Rough figures, taken from calculations and perturbed at random

We ran approximate HSE06 on N on O's site next to interstitial Li in monoclinic HfO2 (remark: N_O–Li_i(+6) may not be converged; N_O–Li_i(+5) may not be converged) and found that its +6/+5 thermodynamic level (from VBM) is 0.43 eV.